compound; symmetry; case; method; remark; charge-state transition level (-/0) referenced to the VBM [eV]
yttrium fluoride; P63/m; zirconium-for-yttrium substitution; ML-DD-RSH-CAM; further charges may be stable; 9.3
Ag2MgSiSe3S; Cm; selenium vacancy; ML-DD-RSH-CAM; further charges may be stable; 1.9
Tb2Ti2O5S2; I4/mmm; hafnium-for-terbium substitution; ML-r²SCAN with HSE06 band edges; "further charges may be stable; 4f levels left out"; 2.3
K2Th(H2P2O7)2·2H2O; P-1; hydrogen vacancy; ML-r²SCAN with HSE06 band edges; further charges may be stable; 2.3
MgP2; P43212; boron-for-phosphorus substitution; ML-DFT-HSE06; further charges may be stable; 1.2
barium zinc pyrophosphate; P-1; potassium-for-barium substitution; ML-r²SCAN with HSE06 band edges; further charges may be stable; 1.5
Ca3B2Si3O12; Ia-3d; O vacancy; ML-DFT-HSE06; further charges may be stable; 6.9
Na3BiF6; Pna21; Na vacancy; ML-r²SCAN with HSE06 band edges; further charges may be stable; 1.7
Ba2SiSe4; P21/m; nitrogen-for-selenium substitution; ML-r²SCAN+rVV10 with HSE06 band edges; further charges may be stable; 0.8
NbS3; P-1; Cu on S's site; ML-DFT-HSE06; further charges may be stable; 0.9
Rb2Bi2(SeO3)3F2; Cm; nitrogen-for-oxygen substitution; ML-r²SCAN with HSE06 band edges; further charges may be stable; 1.5
SiGe14Se9O21; P3m1; Ge vacancy; ML-DFT-HSE06; further charges may be stable; 1.3
C12H10N2O5; P-1; chlorine-for-oxygen substitution; ML-DFT-HSE06; further charges may be stable; 2.7
LiZn2BO4; Pmn21; lithium vacancy; ML-r²SCAN with HSE06 band edges; further charges may be stable; 1.2
Na2AgTaS4; C2/m; Pd on S's site; ML-r²SCAN+rVV10 with HSE06 band edges; further charges may be stable; 1.2
ordered Ba2.25Sr0.75EuF8; Pc; vanadium-for-strontium substitution; ML-DFT-HSE06; further charges may be stable; 3.2
RbNb3O8; Cmcm; N on O's site; ML-DFT-HSE06; further charges may be stable; 1.5
KRuInH6; P312; In vacancy; ML-DD-RSH-CAM; further charges may be stable; 2.5
InAlO3; P63/mmc; magnesium-for-aluminum substitution; ML-r²SCAN with HSE06 band edges; further charges may be stable; 1.2
lithium cyanamide; I4/mmm; oxygen-for-nitrogen substitution; ML-DFT-HSE06; further charges may be stable; 3.7
Mg2NF; Fd-3m; oxygen-for-fluorine substitution; ML-r²SCAN with HSE06 band edges; further charges may be stable; 1.0
Mg3P7; P212121; silicon-for-phosphorus substitution; ML-DD-RSH-CAM; further charges may be stable; 0.7
AgCuIrGaTe4; I-4; tellurium vacancy; ML-DD-RSH-CAM; further charges may be stable; 0.5
AgGaTeO; Cc; O vacancy; ML-DFT-HSE06; further charges may be stable; 1.1